Surrogate-model predictions for materials that may not exist (not simulated directly).

compound & symmetry & theory & high-frequency dielectric constant ε∞ \\
\hline
BaSrPdTiO6 & P21, No. 4 & ML-r2SCAN and HSE06 & 6.51 \\